# Values estimated by a neural network for possibly hypothetical materials (not first-principles results)

When NiSe6F2 (No. 29) (T = 300 K) is calculated with ML-r2SCAN+rVV10, the monoisotopic lattice thermal conductivity is 0.79 W/m-K.

When RbHoZnSe3 (No. 63) is calculated with ML-DFT (r2SCAN), the direction-averaged phonon thermal conductivity of the isotopically pure crystal at 300 K from the Boltzmann transport equation with r2SCAN is 1.43 W/m-K.

When Zr3Be6GeO14 (No. 2) (T = 300 K) is calculated with ML-DFT (r2SCAN), the monoisotopic lattice thermal conductivity is 9.4 W/m-K.

When Al3BO6 (No. 2) (T = 300 K) is calculated with ML-DFT (r2SCAN), the monoisotopic lattice thermal conductivity is 23.4 W/m-K.

When Ra3CaH3I5 (No. 62) (T = 300 K) is calculated with ML-r2SCAN+rVV10, the monoisotopic lattice thermal conductivity is 0.73 W/m-K.

We ran ML-DFT (r2SCAN) on CuZn2P3 (No. 9) (T = 300 K) and found that its monoisotopic lattice thermal conductivity is 6.3 W/m-K.

When Cd3Sr5O8 (No. 31) (temperature: 300) is calculated with ML-DFT (r2SCAN), the direction-averaged phonon thermal conductivity of the isotopically pure crystal at 300 K from the Boltzmann transport equation with r2SCAN is 4.8 W/m-K.

We ran ML-DFT (r2SCAN) on RaPb7Zr4Ti4O24 (No. 42) (T = 300 K) and found that its monoisotopic lattice thermal conductivity is 1.29 W/m-K.

We ran ML-r2SCAN+rVV10 on ErSBr (No. 59) (T = 300 K) and found that its monoisotopic lattice thermal conductivity is 3.9 W/m-K.

We ran ML-r2SCAN+U on BeCo2V2O8 (No. 12) (T = 300 K) and found that its monoisotopic lattice thermal conductivity is 8.7 W/m-K.

We ran ML-r2SCAN+rVV10 on InGaO3 (No. 36) (T = 300 K) and found that its monoisotopic lattice thermal conductivity is 13.5 W/m-K.

We ran ML-DFT (r2SCAN) on Be2ZnO3 (P-4m2) and found that its direction-averaged phonon thermal conductivity of the isotopically pure crystal at 300 K from the Boltzmann transport equation with r2SCAN is 57 W/m-K.